| Compound | Space group | System | Theory | Remark | Result |
|---|---|---|---|---|---|
| K3MgO3 | C2/m | (110) surface, from the bulk band edges | ML-HSE06 | - | valence band maximum below the vacuum level 3.49 eV |
| LaN3W | Pca2_1 | - | ML-r²SCAN | - | B0 163 GPa |
| orthorhombic Ir2Si (100)/hexagonal WN (10-10) junction | - | - | ML-r2SCAN+rVV10 | this method failed a lab check | work of separation 2.94 J/m2 |
| film of anti-K2NiF4-type Ca4Bi2O (001) on rhombohedral BaTiO3 (11-20) | - | - | ML-r2SCAN+rVV10 with HSE06 band edges | - | valence band offset ΔEv (positive if lower in BaTiO3) 3.87 eV |
| BC3Cu4N2 | P3m1 | (11-20) facet | ML-BEEF-vdW, on RPBE's structures | - | ΔE_ads of O* (DFT, BEEF-vdW) -0.32 eV |
| AlGaP (Al fraction 0.75)/HgZnS (Hg fraction 0.5) heterostructure, coherently strained to (001)-oriented InP | - | - | ML-HSE06 + spin-orbit coupling | this method failed a lab check | valence band offset ΔEv (positive if lower in Hg0.5Zn0.5S) 0.37 eV |
| amorphous Sb7Bi12Se81 | - | - | an ML model of a learned potential | - | density 4.75 g/cc |
| As2Au2BaSr | P-3m1 | (0001) facet | ML-BEEF-vdW, on RPBE's structures | - | ΔE_OH* (BEEF-vdW) -1.30 eV |
| KTaO3/CaTiO3 heterostructure, coherently strained to (001)-oriented BaTiO3 | - | - | an ML model of a dielectric-dependent hybrid + spin-orbit coupling | this method failed a lab check | conduction band offset ΔEc (positive if lower in KTaO3) 0.13 eV |
| O9P3Sb | Cc | (010) facet | ML-r²SCAN | - | specific surface energy 0.73 J/m2 |
| FeGe2IrTa2 | Pm | - | ML-HSE06 | - | estimated band gap 1.11 eV |
| Cr3Hf4K2O24Sn3 | Cc | - | ML-r²SCAN | - | high-frequency dielectric constant 3.76 |
| NaP15 | P-1 | - | ML-r2SCAN+rVV10 | - | estimated band gap 1.51 eV |
| Al20Si4P15 | I4mm | - | ML-GGA-PBEsol | - | estimated band gap 0.00 eV |
| Al14GaSi | Amm2 | vacancy-mediated gallium self-diffusion, path: the easiest | ML-r2SCAN on a learned potential's paths | - | Em 0.76 eV |
| SiO2–Ta2O5–Sc2O3 glass (75 mol% SiO2, 15 mol% Ta2O5, 10 mol% Sc2O3) | - | - | ML-r²SCAN | a learned potential made the glass | formation energy E_f -3.02 eV/atom |
| Ca2HfIr2Pt | P4/mmm | - | ML-r²SCAN | - | intraband plasma energy at the r2SCAN level 4.18 eV |
| Cu3O6Y2 | Cmmm | - | ML-GGA-PBEsol | - | formation energy per atom -1.88 eV/atom |
| AlGa2Zn | Cm | - | ML-r²SCAN | - | room-temperature resistivity 7.4 μΩ cm |
| GdO16TaZr6 | P1 | oxygen vacancy defect (Vac_O) | ML-r2SCAN with HSE06 band edges | further charges may be stable | (+1/0) defect level above the top of the valence band 4.07 eV |
| GaN (0001) covered by CoSn2 | - | - | ML-r2SCAN with HSE06 band edges | this method failed a lab check | n-type Schottky barrier 0.64 eV |
| BaTiTl2Zn7Mo | Pmmm | - | ML-r²SCAN | - | unscreened plasma frequency 2.95 eV |
| GaInMg3O6 | R3m | - | ML-r²SCAN | without LO-TO splitting | highest optical phonon frequency at Γ 676 cm-1 |
| Sc2Sb on Si(001) | - | - | ML-r2SCAN with HSE06 band edges | this method failed a lab check | n-type Schottky barrier 0.11 eV |
| Cs3NaI4 | R-3m | (01-18) surface | ML-r²SCAN | - | valence band maximum below the vacuum level 5.53 eV |
| B2HoRu2 | Fddd | (001) facet | ML-r²SCAN | - | specific surface energy 2.34 J/m2 |
| HfO2–Lu2O3–La2O3 glass (71 mol% HfO2, 19.4 mol% Lu2O3, 9.7 mol% La2O3) | - | - | ML-r²SCAN | a learned potential made the glass | static dielectric constant 18.7 |
| N42Si24C17B17 glass (ρ = 2.743 g/cm³) | - | - | ML-r²SCAN | a learned potential made the glass | static dielectric constant 8.5 |
| Ta (110) in contact with MnP-type PtSi (210) | - | - | ML-r2SCAN+rVV10 | this method failed a lab check | work of separation 3.89 J/m2 |
| PtRhZn2 | Fm-3m | - | ML-PBEsol + spin-orbit coupling | - | room-temperature resistivity 3.43 μΩ cm |
| Bi2CaF11 | Ibam | - | ML-HSE06 | - | estimated band gap 0.00 eV |
| CdTe | F-43m | Cd–Te antisite pair, charge: 0 | ML-r2SCAN+rVV10 | - | swap energy ΔE_swap for two nearby atoms 4.94 eV |